Output of a DFT surrogate for possibly hypothetical materials (not simulated directly):

LiBr (100) on top of KNdTe2 (10-14) | ML-r2SCAN+rVV10 with HSE06 band edges (remark: 4f levels left out) | VBM of the film relative to the substrate: -2.46 eV
K2Te (111) on top of Mg3Sb2 (0001) | ML-r2SCAN+rVV10 with HSE06 band edges | VBM of the film relative to the substrate: -1.94 eV
Ca2SiO4 (100) on top of AlF3 (01-12) | ML-r2SCAN+rVV10 with HSE06 band edges | VBM of the film relative to the substrate: 4.76 eV
KSnAs (10-10) on top of Cs2SnCl6 (100) | ML-r2SCAN+rVV10 with HSE06 band edges | VBM of the film relative to the substrate: 3.77 eV
SrAgP (10-10) on top of tetragonal ZrO2 (100) | ML-r2SCAN+rVV10 with HSE06 band edges | VBM of the film relative to the substrate: 4.08 eV
SrS (100) on top of Sr2PdO3 (101) | ML-r2SCAN+rVV10 with HSE06 band edges | VBM of the film relative to the substrate: -0.02 eV
I-42d AgInSe2(110) on Fd-3m Si(100), fit 2 | ML-r2SCAN+rVV10 with HSE06 band edges | VBM of the film relative to the substrate: -0.49 eV
LiNbO3 (11-20) on top of La2O2Te (102) | ML-r2SCAN+rVV10 with HSE06 band edges | VBM of the film relative to the substrate: -3.77 eV
BaSnF6 (01-12) on top of cubic ZnS (100) | ML-r2SCAN+rVV10 with HSE06 band edges | VBM of the film relative to the substrate: -5.16 eV
AgBr (100) on top of Cs2Se3 (010) | ML-r2SCAN+rVV10 with HSE06 band edges | VBM of the film relative to the substrate: -0.40 eV
Ca3BN3 (110) on top of K2PdCl4 (001) | ML-r2SCAN+rVV10 with HSE06 band edges | VBM of the film relative to the substrate: 2.72 eV
AlInN2 (110) [wurtzite (10-10)] on top of SrS2 (112) | ML-r2SCAN+rVV10 with HSE06 band edges | VBM of the film relative to the substrate: -1.18 eV
Cu2HgGeS4 (110) on top of CdP2 (110), fit 3 | ML-r2SCAN+rVV10 with HSE06 band edges | VBM of the film relative to the substrate: -0.13 eV
Pnnm OsSb2(110) on I4/mmm K2HgO2(101) | ML-r2SCAN+rVV10 with HSE06 band edges | VBM of the film relative to the substrate: 0.92 eV
I4/mmm Ca4P2O(110) on P4mm BaTiO3(110), fit 2 | ML-r2SCAN+rVV10 with HSE06 band edges | VBM of the film relative to the substrate: 3.10 eV
HfO2 (001) (Pbca) on top of LaVO4 (001) | ML-r2SCAN+rVV10 with HSE06 band edges | VBM of the film relative to the substrate: 0.19 eV